These calculated values have been blurred a little, so none is exact

Within approximate HSE06, the N_B substitutional defect next to Al on the B sublattice in h-BN is found to have a transition level above valence band (+1/0) of 2.76 eV.
Al on Si's site next to C on Si's site in 4H-SiC (P63mc) was studied in approximate HSE06, where its binding energy evaluated at the valence band's top equals 0.09 eV.
Within approximate HSE06, a complex of an empty Zr lattice site and substitutional Cl on the O site at nearest-neighbour separation in monoclinic ZrO2 (remark: Cl_O–v_Zr(0) can rearrange into a lower defect; the host may rearrange around Cl_O–v_Zr(0); Cl_O–v_Zr can rearrange into a lower defect; the host may rearrange around v_Zr(0); v_Zr can rearrange into a lower defect) is found to have a binding energy in the neutral charge state of 4.95 eV.
Within approximate HSE06, C on N's site next to In on Ga's site in wurtzite GaN (remark: C_N–In_Ga(+5) may not be converged; the host may rearrange around C_N(+3)) is found to have a binding energy with the Fermi level at the valence band's top of 1.52 eV.
Within approximate HSE06, the nearest-neighbour configuration of the N-on-O substitution and Sc substituting for Hf in monoclinic HfO2 (P21/c) is found to have a transition level above valence band (+1/-2) of 2.09 eV.
Interstitially diffusing Ni with charge +2 in fluorite CaF2 (unpaired electrons: 2) was studied in approximate HSE06, where its energy barrier for diffusion (excluding formation) (in all three dimensions) equals 1.79 eV.
Within approximate HSE06, Mg on Si's site next to S on O's site in alpha-quartz SiO2 (P3221) is found to have a +2/0 ionization level above the VBM of 2.71 eV.
W(i) in charge state +2 in Al2O3 (R-3c) (corundum, unpaired electrons: 2) was studied in approximate r2SCAN (remark: 1 of the search's elastic bands or relaxations gave no result, which could hide a lower path), where its migration enthalpy (along [0 0 1]) equals 4.26 eV.
Within approximate HSE06, the H interstitial with Sc occupying one Al site as its nearest neighbour in wurtzite AlN is found to have an energy gain upon Sc_Al(0) + H_i(-1) → Sc_Al–H_i(-1) of 0.67 eV.
The nearest-neighbour configuration of Mg substituting for Hf and W substituting for Hf in Hf0.5Zr0.5O2 in hafnia's polar orthorhombic form, with Hf and Zr in alternate (001) planes was studied in approximate HSE06 (remark: the host may rearrange around Mg_Hf–W_Hf(+3); the host may rearrange around Mg_Hf–W_Hf(+2)), where its thermodynamic +3/+2 level above the valence band equals 1.46 eV.
Within approximate r2SCAN, the Mn interstitial carrying total charge +3 in rutile TiO2 (unpaired electrons: 4) is found to have a migration barrier (along [0 0 1]) of 0.67 eV.
Within approximate HSE06, N on the O sublattice and the Cl-on-O substitution side by side in beta-Ga2O3 is found to have a pair binding energy (Cl_O(+1) + N_O(+1) → Cl_O–N_O(+2)) of -0.11 eV.
Zn migration by the vacancy mechanism in GaAs (F-43m) (zinc-blende, on Ga's site, paired with a vacancy of Ga, charge -4) was studied in approximate r2SCAN (remark: The guest and the vacancy have formal charges of one sign, so they may repel, and be kept together only by the definition), where its migration enthalpy (in all three dimensions) equals 2.08 eV.
Cd on the In sublattice adjacent to one Mg atom in place of a host In atom in zinc-blende InP was studied in approximate HSE06, where its binding energy (positive if they attract) (Fermi level at mid-gap) equals -0.17 eV.
Within approximate HSE06, N occupying one O site and the Ge_In substitutional defect side by side in bixbyite In2O3 is found to have a binding energy with pair and constituents neutral of 1.47 eV.
In on the Ge sublattice immediately neighbouring N on the Ge sublattice in germanium was studied in approximate HSE06, where its binding energy for E_F pinned at mid-gap equals 1.74 eV.
Within approximate HSE06, B on Si's site next to interstitial Mn in silicon is found to have a binding energy (attraction positive) for B_Si(-1) + Mn_i(+2) → B_Si–Mn_i(+1) of 0.49 eV.
Within approximate HSE06, the nearest-neighbour configuration of the N-on-O substitution and the Cu-on-Zn substitution in zincite (ZnO) is found to have a +3/+2 charge-state transition energy above the VBM of 0.69 eV.
Within approximate r2SCAN, the -1 state of interstitial B atoms in La2O3 (P-3m1) (hexagonal, unpaired electrons: 2) (remark: If the spin changes on the way, to 0 unpaired electrons, the barrier in r2SCAN could be as low as 1.32 eV; If the spin changes on the way, to 0 unpaired electrons, the barrier in HSE06 could be as low as 1.39 eV) is found to have a hopping barrier for long-range diffusion (within the (0 0 1) plane) of 2.04 eV.
The nearest-neighbour pair of substitutional P on the Si site and Al on the Si sublattice in zircon, ZrSiO4 was studied in approximate HSE06, where its thermodynamic 0/-2 level above the valence band equals 6.22 eV.
Interstitial Fe atoms with charge +3 in LaAlO3 (rhombohedral, unpaired electrons: 3) was studied in approximate HSE06, where its diffusion barrier (along [1 2 -1]) equals 1.64 eV.